ML-DFT-r2SCAN predicts that KLa2NbO6 (space group C2/m) has an electron effective mass of 3 m_0.
ML-r2SCAN+U gives Sr4CuNi3P2O13 (space group P-6m2, no. 187) (at 300 K) an isotopically pure lattice thermal conductivity of 1.7 W/(m·K).
ML-HSE06 + spin-orbit coupling gives the In0.125Al0.625Ga0.25N–In0.25Al0.125Ga0.625N heterointerface on GaN(0001) (remark: this method failed a lab check) a ΔE_v (In0.125Al0.625Ga0.25N relative to In0.25Al0.125Ga0.625N) of -0.5 eV.
ML-r2SCAN on a learned potential's paths predicts that Ba migration by the vacancy mechanism in Ba7SrTi8O24 (space group I4mm) (charge: 2, path: the easiest) has an E_mig of 4.5 eV.
ML-RPBE gives the (112) surface of Pd7YAs2 (space group I4/mmm) a RPBE-calculated adsorption energy E_ads for CH3 of 0.9 eV.
ML-DFT-PBEsol predicts that a Mn4AlSi3N8(100) slab (space group P-4, no. 81) has an E_surf of 2.1 J/m2.
ML-DFT-r2SCAN predicts that Sr3Al2P4 (space group C2/c) (remark: without LO-TO splitting) has an ω_max(Γ) of 419 cm^-1.
ML-r2SCAN with HSE06 band edges gives Ti2AlC on BP(001) (remark: this method failed a lab check) a Schottky barrier height for electrons of 0.8 eV.
ML-HSE06 + spin-orbit coupling gives the Hg0.625Zn0.0625Mg0.3125S–ZnSe heterointerface on InP(001) (remark: this method failed a lab check) a ΔE_v (Hg0.625Zn0.0625Mg0.3125S relative to ZnSe) of -0.4 eV.
ML-r2SCAN+rVV10 predicts that Ni3Si(100) on a tetragonal GeO2(110) substrate (remark: this method failed a lab check) has a work of separation of 1.9 J/m2.
ML-r2SCAN and r2SCAN+rVV10 gives NaY(GaH4)4 (space group P-42m, no. 111) a static dielectric constant κ of 6.1.
ML-DFT-r2SCAN predicts that Zr15Ni16Sn14Sb2 (space group Fmm2, no. 42) has a K_0 of 130 GPa.
ML-r2SCAN0 predicts that calcium scandate (space group Pnma, no. 62) (remark: without LO-TO splitting) has an ω_max(Γ) of 705 cm^-1.
ML-HSE06 + spin-orbit coupling gives the Cd0.25Mg0.75S0.1875Se0.8125–HgMgSe (Hg content 25%) heterointerface on Hg0.25Mg0.75Se(110) (remark: this method failed a lab check) a ΔE_v (Cd0.25Mg0.75S0.1875Se0.8125 relative to Hg0.25Mg0.75Se) of -0.3 eV.
ML-DFT-r2SCAN gives Rb2NaAlP2 (space group Ibam, no. 72) a K_0 of 26 GPa.
ML-DFT-r2SCAN predicts that In3GaAg3Pt14 (space group Pm) has a predicted band gap of 0.0 eV.
ML-r2SCAN+rVV10 predicts that glassy Si0.4Ta0.35Ba0.13Zr0.12O2.045 (remark: a learned potential made the glass) has a tensile modulus of 70 GPa.
ML-DFT-r2SCAN predicts that a Ti3FeNiW3(010) slab (space group Pnma, no. 62) has a work function Φ of 4.4 eV.
an ML model of a learned potential gives glassy Ta0.79Ti0.11Al0.1O2.345 a volumetric mass density of 5.9 g/cm³.
ML-r2SCAN with HSE06 band edges gives the F_{Se} defect in Mg6SeS5 (space group C2/m, no. 12) (remark: further charges may be stable) a (0/+) level relative to the valence band maximum of 3.4 eV.
ML-DFT-r2SCAN gives glassy Co52Fe4Ge13P31 (remark: a learned potential made the glass) an energy of formation of -0.2 eV/atom.
ML-DFT-r2SCAN predicts that Ca3Ti2Ga2Ge5 (space group C2/m, no. 12) has an E_form of -0.6 eV/atom.
ML-r2SCAN with HSE06 band edges gives the Si_{Mn} defect in CaMnSiS4 (space group I222, no. 23) (remark: further charges may be stable) a (−/0) level relative to the valence band maximum of 2.6 eV.
ML-DFT-r2SCAN predicts that Ag8Ge3 (space group C2/m, no. 12) has an electrical resistivity at 300 K of 19 μΩ-cm.
ML-r2SCAN+rVV10 predicts that a Cu3Au(111) coating on MoN(0001) (remark: this method failed a lab check) has a work of separation of 2.4 J/m2.
an ML model of a dielectric-dependent hybrid + spin-orbit coupling gives the β-(Al0.375Ga0.625)2O3–β-AlGaO3 heterointerface on β-Al0.25Ga1.75O3(010) (remark: this method failed a lab check) a ΔE_c (β-AlGaO3 relative to β-Al0.75Ga1.25O3) of 0.3 eV.
ML-DFT-r2SCAN predicts that NiSc3 (space group Pmmn) has a predicted band gap of 0.0 eV.
ML-r2SCAN on a learned potential's paths gives O diffusion via vacancies in RuZr3O8 (space group P-1, no. 2) (ion charge: -2, path: the easiest) an E_mig of 0.9 eV.
ML-r2SCAN+rVV10 with HSE06 band edges gives BaTiSi3O9(0001) deposited on Mg3NF3(100) a ΔE_v (BaTiSi3O9 relative to Mg3NF3) of -1.2 eV.
ML-DFT-r2SCAN predicts that ErAu2/O-terminated diamond(100) has an interfacial energy γ of -4.3 J/m2.
ML-HSEsol predicts that Ca5Sr2O5(O2)2 (space group Fm-3m, no. 225) has a static dielectric constant κ of 12.
ML-r2SCAN with HSE06 band edges predicts that the H_{P} defect in ordered Mg0.5Cd0.5SiP2 (space group I-4, no. 82) (remark: further charges may be stable) has a (−/0) level relative to the valence band maximum of 1.5 eV.